Machine-learning estimates, not calculations

| formula | method | ideal work of separation [J/m²] |
|---|---|---|
| NbIr₃(110) grown on NiSi₂(110) | ML-r2SCAN+rVV10 | 4.94 |